# A fitted model's guesses for materials that may not exist

When Ag2CaSe4Si (space group I222, No. 23) is calculated with ML-r2SCAN and r2SCAN+rVV10, the electronic permittivity is 7.2.

When As3S3Y (space group R-3, No. 148) is calculated with ML-DFT (r2SCAN), the electronic permittivity is 7.1.

We ran ML-r2SCAN0 on O2RaZn (space group P3_121, No. 152) and found that its electronic permittivity is 3.5.

We ran ML-DFT (r2SCAN) on BaO4SrTi (space group Pnma, No. 62) and found that its electronic permittivity by r2SCAN is 3.6.

We ran ML-hybrid DFT (HSE06) on S3TeZr2 (space group P-3m1, No. 164) and found that its electronic permittivity is 10.

We ran ML-DFT (r2SCAN) on CaAg2WS4 (space group P-1) and found that its electronic permittivity by r2SCAN is 8.

We ran ML-DFT (r2SCAN) on HfNNbO3 (space group P-1, No. 2) and found that its electronic permittivity by r2SCAN is 6.5.

We ran ML-DFT (r2SCAN) on PoBi4 (space group P21/c) and found that its electronic permittivity by r2SCAN is 25.